Surrogate-model predictions

| compound | symmetry | case | theory | remark | result |
|---|---|---|---|---|---|
| diamond cubic Si | Fd-3m | Al on Si's site next to interstitial vanadium (V, which isn't a vacancy) | ML-HSE06 | - | pairing energy for E$_F$ at midgap (energy cost of separating the pair) 1.03 eV |
| wurtzite gallium(III) nitride | No. 186 | complex of aluminum on the gallium site and hafnium on the gallium site | ML-estimated HSE06 | - | pairing energy for neutral pair from neutral constituents (energy cost of separating the pair) 0.02 eV |
| Si$_3$N$_4$ (silicon nitride) | No. 176 | migration of the tin interstitial, β-phase, +1 charge state | ML-predicted r2SCAN | - | migration barrier 0.15 eV |
| theta-aluminum oxide | - | complex of antisite aluminum on the oxygen sublattice and tin on the aluminum site | ML-estimated HSE06 | shallow levels aren't counted | transition level ε(2+/0) measured from the VBM 3.56 eV |
| polar orthorhombic hafnia | No. 29 | complex of beryllium in an interstitial position and chromium in an interstitial position | ML-HSE06 | - | pairing energy for Be$_{i}^{2+}$ + Cr$_{i}^{4+}$ -> (Be$_{i}$-Cr$_{i}$)$^{6+}$ (energy cost of separating the pair) -0.97 eV |
| WSe2 | P63/mmc | vanadium migration by the interstitial mechanism, bulk 2H, charge +2 | estimated r2SCAN | - | migration barrier 1.45 eV |
| diamond-cubic germanium | - | complex of chlorine in an interstitial position and nitrogen in an interstitial position | ML-predicted HSE06 | - | pairing energy for E$_F$ at midgap (energy cost of separating the pair) 1.46 eV |
| beta-gallium(III) oxide | No. 12 | complex of rhenium on the gallium site and carbon in an interstitial position | estimated HSE06 | - | pairing energy for E$_F$ at the CBM (energy cost of separating the pair) 0.96 eV |
| sphalerite (zinc sulphide) | - | complex of iron on the zinc site and sodium in an interstitial position | ML-HSE06 | - | pairing energy for Fe$_{Zn}^{+}$ + Na$_{i}^{+}$ -> (Fe$_{Zn}$-Na$_{i}$)$^{2+}$ (energy cost of separating the pair) -0.3 eV |
| tetragonal tin oxide (SnO2) | P42/mnm | vacancy-mediated Re diffusion on the Sn sublattice, rutile, -1 charge state | ML-r2SCAN | - | migration barrier 3.86 eV |
| zinc-blende SiGe | F-43m | As on Ge's site next to a vacancy of Si, an ordered alloy | ML-HSE06 | - | pairing energy for As$_{Ge}^{+}$ + V$_{Si}^{2-}$ -> (As$_{Ge}$-V$_{Si}$)$^{-}$ (energy cost of separating the pair) 1.46 eV |
| InGaZnO4 | P2/m | Ga on Zn's site next to K on In's site, an ordered alloy | ML-HSE06 | - | pairing energy for Ga$_{Zn}^{+}$ + K$_{In}^{+}$ -> (Ga$_{Zn}$-K$_{In}$)$^{2+}$ (energy cost of separating the pair) -0.13 eV |
| HfZrO4 | Pc | Sr on Hf's site next to a vacancy of Hf, an ordered alloy | surrogate HSE06 | - | pairing energy for neutral pair from neutral constituents (energy cost of separating the pair) 1.74 eV |
| monoclinic zirconium dioxide | - | complex of sodium on the zirconium site and lithium in an interstitial position | ML-HSE06 | - | pairing energy for Na$_{Zr}^{-}$ + Li$_{i}^{+}$ -> (Na$_{Zr}$-Li$_{i}$)$^{0}$ (energy cost of separating the pair) 0.73 eV |
| zinc-blende indium(III) phosphide | - | complex of carbon on the indium site and iodine on the phosphorus site | ML-HSE06 | shallow levels aren't counted | transition level ε(3+/+) measured from the VBM 0.47 eV |
| HfSiO$_4$ (hafnium orthosilicate) | No. 141 | migration of the argon interstitial, zircon-type, neutral | ML-estimated HSE06 | - | migration barrier 0.16 eV |
| bixbyite yttria | - | complex of fluorine on the oxygen site and manganese in an interstitial position | surrogate HSE06 | shallow levels aren't counted | transition level ε(2+/+) measured from the VBM 3.26 eV |
| SnO | P4/nmm | Hf migration by the interstitial mechanism, tetragonal, charge +2 | estimated HSE06 | - | migration barrier 1.42 eV |
| Cu$_2$O (copper(I) oxide) | No. 224 | complex of indium on the copper site and carbon in an interstitial position | ML-predicted HSE06 | shallow levels aren't counted | transition level ε(+/0) measured from the VBM 0.69 eV |
| SiC | P63mc | As migration by the vacancy mechanism, 4H, on C's site, paired with a vacancy of C, charge -1 | ML-predicted HSE06 | - | migration barrier 3.98 eV |
| wurtzite aluminum nitride | - | complex of lithium on the aluminum site and tin on the aluminum site | ML-HSE06 | shallow levels aren't counted | transition level ε(+/0) measured from the VBM 0.67 eV |
| rhombohedral perovskite LAO | - | complex of yttrium on the aluminum site and zirconium on the lanthanum site | ML-HSE06 | shallow levels aren't counted | transition level ε(0/-) measured from the VBM 5.32 eV |
| zinc-blende gallium(III) arsenide | No. 216 | complex of sulfur on the arsenic site and titanium on the gallium site | surrogate HSE06 | shallow levels aren't counted | transition level ε(2+/+) measured from the VBM 0.12 eV |
| bixbyite In2O3 | Ia-3 | Cd on In's site next to interstitial F | estimated HSE06 | - | pairing energy for Cd$_{In}^{-}$ + F$_{i}^{-}$ -> (Cd$_{In}$-F$_{i}$)$^{2-}$ (energy cost of separating the pair) -0.3 eV |
| 2H-MoS2 | P63/mmc | Y on Mo's site next to interstitial H | ML-predicted HSE06 | - | pairing energy for Y$_{Mo}^{2-}$ + H$_{i}^{+}$ -> (Y$_{Mo}$-H$_{i}$)$^{-}$ (energy cost of separating the pair) 1.26 eV |
| rutile TiO2 | P42/mnm | Ga on Ti's site next to interstitial Cu | estimated HSE06 | shallow levels aren't counted | transition level ε(+/0) measured from the VBM 1.82 eV |
| Si$_2$N$_2$O (disilicon dinitride oxide) | No. 36 | migration of the tin interstitial, orthorhombic, +2 charge state | estimated r2SCAN | - | migration barrier 0.92 eV |
| h-BN | P63/mmc | Hf on B's site next to Ta on B's site | ML-estimated HSE06 | shallow levels aren't counted | transition level ε(+/0) measured down from the CBM 1.91 eV |
| LiTaO$_3$ (lithium tantalate) | No. 161 | migration of the hafnium interstitial, rhombohedral, +4 charge state | ML-estimated HSE06 | - | migration barrier 3.48 eV |
| alpha-quartz germania | - | complex of aluminum on the germanium site and tin on the germanium site | estimated HSE06 | shallow levels aren't counted | transition level ε(0/-) measured from the VBM 1.62 eV |
| CdTe (cadmium telluride) | No. 216 | V$_{Te}$-mediated F$_{Te}$ diffusion, zinc-blende, +1 charge state | ML-HSE06 | - | migration barrier 1.72 eV |
| hexagonal lanthana | No. 164 | complex of iodine on the oxygen site and the lanthanum vacancy | surrogate HSE06 | shallow levels aren't counted | transition level ε(2-/4-) measured from the VBM 5.13 eV |